Approximate values from a learned model for known or invented materials (not calculations)

| Formula | Symmetry | Functional | Plasmonic figure of merit −ε′/ε″ at 633 nm |
|---|---|---|---|
| Pd2RhSc4 | No. 166 | ML-DFT-r2SCAN | 0.30 |
| Mo2MnInIr | P4/mmm | ML-DFT-r2SCAN | 0.02 |
| AuBa2Bi5 | No. 107 | ML-r2SCAN+rVV10 | 0.66 |
| HfMo3NbTi18VZn15 | No. 107 | ML-DFT-r2SCAN | 0.03 |
| Co4CuFe2Nb5 | No. 38 | ML-DFT-r2SCAN | 0.01 |
| ordered In0.5Al1.5Ni | No. 123 | ML-DFT-r2SCAN | 0.32 |
| Au2PdSc3Zn3 | No. 189 | ML-DFT-r2SCAN | 0.23 |
| MgMn3V6Fe3Te2Pd45 | P4mm | ML-DFT-r2SCAN | 0.27 |
| Y3Pd7Si4 | C2/m | ML-DFT-r2SCAN | 0.06 |
| Na2InAl4 | R-3m | ML-DFT-r2SCAN | 0.38 |
| OPd4Ge | Cmmm | ML-DFT-r2SCAN | 0.13 |
| Ga3Te2P4Pd24 | Imm2 | ML-DFT-r2SCAN | 0.18 |
| AlHf6Y | No. 38 | ML-DFT-r2SCAN | 0.08 |
| Al13Ge3 | Amm2 | ML-DFT-r2SCAN | 1.47 |
| CHfRh3Sc3 | No. 186 | ML-DFT-r2SCAN | 0.05 |
| CuIn4Sr2 | No. 71 | ML-DFT-r2SCAN | 0.32 |
| Ba2Cu2OsSb8Zn3 | No. 47 | ML-DFT-r2SCAN | 0.05 |
| Ni6SiTa12 | No. 204 | ML-DFT-r2SCAN | 0.05 |
| AuLa3Zn8 | No. 160 | ML-DFT-r2SCAN | 0.51 |
| Sc6Zn5Si | Cmmm | ML-DFT-r2SCAN | 0.03 |
| As4Pt3RhSr2 | No. 115 | ML-DFT-r2SCAN | 0.35 |
| In3LaRu4 | No. 166 | ML-DFT-r2SCAN | 0.12 |
| Rh3Sc4 | No. 166 | ML-DFT-r2SCAN | 0.27 |
| Rh3Ir3Mo | R-3 | ML-DFT-r2SCAN | 0.41 |